Estimates for ideal, clean interfaces

cubic Rb₂TeCl₆(110) on top of orthorhombic Sr₂Nb₂O₇(010)
functional: ML-r²SCAN+rVV10
ideal work of separation: 0.21 J m⁻²

orthorhombic MoP₂(010) on top of hexagonal Ti₃AlC₂(0001)
functional: ML-r²SCAN+rVV10
ideal work of separation: 3.72 J m⁻²

tetragonal Nb₅Si₃(100) on top of cubic Ni₃Si(100)
functional: ML-r²SCAN+rVV10
ideal work of separation: 4.99 J m⁻²

Fd-3m NdMg2(111) on P-31c Ti3O(0001)
functional: ML-r²SCAN+rVV10
ideal work of separation: 2.88 J m⁻²

trigonal Sc₂C(011̄1) on top of trigonal CaCd₂P₂(101̄1)
functional: ML-r²SCAN+rVV10
remark: this method failed a lab check: work of separation
ideal work of separation: 1.25 J m⁻²

cubic LaRh₂(111) on top of cubic Co₂MnGe(111)
functional: ML-r²SCAN+rVV10
ideal work of separation: 3.35 J m⁻²

rhombohedral Pt₂Te₃(0001) on top of cubic Co(111)
functional: ML-r²SCAN+rVV10
ideal work of separation: 1.54 J m⁻²

cubic LaRh₂(110) on top of cubic LaRu₂(110)
functional: ML-r²SCAN+rVV10
ideal work of separation: 3.74 J m⁻²

hexagonal WSe₂(0001) on top of rhombohedral BaTiF₆(112̄0)
functional: ML-r²SCAN+rVV10
ideal work of separation: 0.23 J m⁻²

cubic V₃Ge(110) on top of cubic ScAuSn(110)
functional: ML-r²SCAN+rVV10
remark: this method failed a lab check: work of separation
ideal work of separation: 3.34 J m⁻²

hexagonal Ti₂GaN(101̄1) on top of rhombohedral MgCN₂(112̄0)
functional: ML-r²SCAN+rVV10
remark: this method failed a lab check: work of separation
ideal work of separation: 1.1 J m⁻²

cubic SrMnO₃(100) on top of orthorhombic Bi₂SiO₅(100)
functional: ML-r²SCAN+rVV10
ideal work of separation: 2.05 J m⁻²